Estimates for ideal, clean interfaces

Pt2Te3(0001) deposited on ScPd3(110); estimated r2SCAN+rVV10; W_sep 1.73 J m-2
Ta2B(211) deposited on LiPd(0001); estimated r2SCAN+rVV10; W_sep 4.01 J m-2
NdHg(100) deposited on ZrN(100); estimated r2SCAN+rVV10; W_sep 1.92 J m-2
MgAu(100) deposited on Ti5Te4(110); estimated r2SCAN+rVV10; W_sep 1.05 J m-2
CdSnAs2(100) deposited on YCuO2(11-22); estimated r2SCAN+rVV10; W_sep 0.89 J m-2
MgPd(110) deposited on Na2S(111); estimated r2SCAN+rVV10 (remark: this method failed a lab check: work of separation); W_sep 0.46 J m-2
RbDyO2(0001) deposited on SrZnO2(001); estimated r2SCAN+rVV10; W_sep 0.46 J m-2
Pd2Si(0001) deposited on CuScO2(10-10); estimated r2SCAN+rVV10 (remark: this method failed a lab check: work of separation); W_sep 1.18 J m-2
TiAl(110) deposited on SrGa4(101); estimated r2SCAN+rVV10; W_sep 2.32 J m-2
LaPb3(110) deposited on cubic C(110); estimated r2SCAN+rVV10 (remark: this method failed a lab check: work of separation); W_sep 2.48 J m-2
AlTi4N3(0001) deposited on HoTl(111); estimated r2SCAN+rVV10; W_sep 3 J m-2
ZrSi2(001) deposited on RuAl(111); estimated r2SCAN+rVV10; W_sep 4.5 J m-2
La4Ti3O12(10-14) deposited on BaO(100); estimated r2SCAN+rVV10; W_sep 0.83 J m-2
PrScO3(100) deposited on AlP(110); estimated r2SCAN+rVV10; W_sep 1.91 J m-2
ScPt3(100) deposited on LaCuO2(01-12); estimated r2SCAN+rVV10 (remark: this method failed a lab check: work of separation); W_sep 1.72 J m-2
CuFeO2(01-12) deposited on BiOI(001); estimated r2SCAN+rVV10; W_sep 0.29 J m-2
R-3m NaLuS2(0001) on R-3m NaHoS2(0001); estimated r2SCAN+rVV10; W_sep 1.44 J m-2
YB2(10-11) deposited on cubic La(110); estimated r2SCAN+rVV10; W_sep 1.91 J m-2
Ca(111) on ZrO2(001) (tetragonal zirconia structure); estimated r2SCAN+rVV10 (remark: this method failed a lab check: a work of adhesion's change between two substrates); W_sep 1.55 J m-2
Nb6C5(11-1) deposited on cubic HfO2(111); estimated r2SCAN+rVV10 (remark: this method failed a lab check: work of separation); W_sep 1.8 J m-2
Ca3WO6(010) deposited on KNbO3(010); estimated r2SCAN+rVV10; W_sep 2.3 J m-2
ScTe(10-13) deposited on Ca(111); estimated r2SCAN+rVV10; W_sep 1.22 J m-2
TiGe2(111) deposited on hexagonal Co(0001); estimated r2SCAN+rVV10; W_sep 2.92 J m-2
PtSi(011) deposited on Ag(111); estimated r2SCAN+rVV10; W_sep 2.1 J m-2